Estimated by a model fitted to DFT

At the ML-r2SCAN+rVV10 level, Pm-3n Nb3Sn(100) on Pnma YScO3(100) (remark: this method failed a lab check: work of separation) shows a work of separation of 1.8 J/m². At the ML-r2SCAN+rVV10 level, anti-rutile-type Ti2N(110) with a CuPd(110) overlayer (remark: this method has passed no lab check, and failed one on pairs that react) shows a work of separation of 3.7 J/m². According to ML-r2SCAN+rVV10, ZnTiO3(10-14)/AgTcO4(112) has a work of separation of 0.8 J/m². At the ML-r2SCAN+rVV10 level, Pa(101)/Zr2Si(211) shows a work of separation of 3.5 J/m². At the ML-r2SCAN+rVV10 level, LaRu2(110)/ScB2(10-11) shows a work of separation of 3.7 J/m². According to ML-r2SCAN+rVV10, TiGa3(101)/WSi2(110) has a work of separation of 3.2 J/m². According to ML-r2SCAN+rVV10, cubic SrZrO3(100)/Ba2ZnN2(001) has a work of separation of 2.8 J/m². At the ML-r2SCAN+rVV10 level, orthorhombic perovskite-type LaGaO3(010) with a Nb(110) overlayer (remark: this method failed a lab check: a work of adhesion's change between two substrates) shows a work of separation of 3.4 J/m². At the ML-r2SCAN+rVV10 level, Y4C5(010)/hexagonal Si3N4(0001) (remark: this method failed a lab check: work of separation) shows a work of separation of 3.9 J/m². According to ML-r2SCAN+rVV10, V2GaC(0001)/Pt(111) has a work of separation of 7.2 J/m². At the ML-r2SCAN+rVV10 level, MoGe2(101)/AgCd2GaS4(110) (remark: this method failed a lab check: work of separation) shows a work of separation of 1.3 J/m². According to ML-r2SCAN+rVV10, Fm-3m Ni(110) on P-3m1 CaO2H2(0001) (remark: this method failed a lab check: work of separation) has a work of separation of 0.7 J/m².